A fitted model's guesses for materials that may not exist:

[ML-r²SCAN] Sr₃Zn₂Sb₄ (space group P4): vibrational free energy at 50 K = 18 meV per atom
[ML-r²SCAN] Cu₂MnGeO₂S₂ (space group C2): vibrational free energy at 50 K = 46 meV per atom
[ML-r²SCAN] Li₂InAlTe₂S₂ (space group P1): vibrational free energy at 50 K = 38 meV per atom
[ML-r²SCAN] Be₂GeO₄ (space group I-4): vibrational free energy at 50 K = 100 meV per atom
[ML-r²SCAN+U] Y₂CoCrO₆ (space group P2₁/c): vibrational free energy at 50 K = 70 meV per atom
[ML-r²SCAN] TmIr₃C (space group Pm-3m): vibrational free energy at 50 K = 37 meV per atom
[ML-r²SCAN] Sr₃NF₃ (space group P2₁/m): vibrational free energy at 50 K = 38 meV per atom
[ML-r²SCAN] Sr3Ga2P4 (space group Pnma): vibrational free energy at 50 K = 33 meV per atom